Estimated by a model fitted to DFT

1. Si2N2O (Cmc21), Ga_O-Y_Si pair: ML-estimated HSE06 binding energy when E_F lies at the valence band's top 3.71 eV
2. Si (Fd-3m), scandium hopping via vacancies, diamond-cubic, on Si's site, paired with a vacancy of Si, charge -2: surrogate r2SCAN activation energy for migration 2.1 eV
3. 3C-SiC (F-43m), Al_Si substitutional defect in the first coordination shell of the N interstitial: surrogate HSE06 energy gain upon Al_Si(0) + N_i(+1) → Al_Si–N_i(+1) 1.38 eV
4. monoclinic HfO2, nearest-neighbor pair of interstitial Fe and substitutional Y on the Hf sublattice: ML-HSE06 reaction energy gain for Y_Hf(-1) + Fe_i(+2) → Y_Hf–Fe_i(+1) 0.7 eV